Al3O5F (P21) / ML-r²SCAN+U / speed of longitudinal sound waves: 10.0 km s⁻¹
SrIr3Al2 (P6/mmm) / ML-r2SCAN meta-GGA / speed of longitudinal sound waves: 4.9 km s⁻¹
TeSeO5 (P1) / ML-r2SCAN meta-GGA / speed of longitudinal sound waves: 3.8 km s⁻¹
SrCaHf2Cr5Si (I23) / ML-r2SCAN meta-GGA / speed of longitudinal sound waves: 4.3 km s⁻¹
Al6SiAs (Pm-3) / ML-r2SCAN meta-GGA / speed of longitudinal sound waves: 6.6 km s⁻¹
Mg2NiSn (P63/mmc) / ML-r2SCAN meta-GGA / speed of longitudinal sound waves: 5.1 km s⁻¹
Na3Cr3TiO8 (R-3m) / ML-r²SCAN+U / speed of longitudinal sound waves: 7.5 km s⁻¹
LaYS2 (R-3m) / ML-r2SCAN meta-GGA / speed of longitudinal sound waves: 5.4 km s⁻¹
TiNbPd4 (Pmmm) / ML-r2SCAN meta-GGA / speed of longitudinal sound waves: 5.2 km s⁻¹
YZrP (I4/mmm) / ML-r2SCAN meta-GGA / speed of longitudinal sound waves: 5.7 km s⁻¹
B12H10N2O5Sr (Cc) / ML-r²SCAN+rVV10 / speed of longitudinal sound waves: 4.8 km s⁻¹
thiospinel MnSc2S4 / ML-r2SCAN meta-GGA / speed of longitudinal sound waves: 6.2 km s⁻¹